Estimated by a model fitted to DFT

## Ti (0001)/HfSi (111) stack
ML-estimated r²SCAN+rVV10 results
remark: this method has passed no lab check, and failed one on pairs that react
separation work: 4.13 J m-2

## Ge (110) on NdRhO3 (001)
ML-estimated r²SCAN+rVV10 results
ideal work of separation (W_sep): 2.06 J m-2